Np2Se5 (P42/nmc), Se and Np on each other's sites, charge: 0 by ML-r²SCAN -> formation energy of a close antisite pair 3.8 eV